Estimated by a model fitted to DFT

Crystal & Symmetry & Case & Functional & Result \\
\hline
HfO2 & Pca21 & Ca on Hf's site next to S on O's site & estimated HSE06 & energy gain upon Ca_Hf(-2) + S_O(+2) → Ca_Hf–S_O(0) 1.33 eV \\
monoclinic ZrO2 & P21/c & Ga on Zr's site next to a vacancy of Zr & estimated HSE06 & energy lowering upon pairing, Ga_Zr(0) + v_Zr(0) → Ga_Zr–v_Zr(0) 1.01 eV \\
rhombohedral LaAlO3 & - & B at a site normally held by Al paired with Na substituting for La at nearest-neighbour distance & estimated HSE06 & binding energy for B_Al(+1) + Na_La(-1) → B_Al–Na_La(0) 0.79 eV \\
cubic diamond (C) & - & nearest-neighbor pair of a N atom occupying a C site and an Ag atom occupying a C site & ML-predicted HSE06 & binding energy at E_F = the conduction band's bottom 3.02 eV \\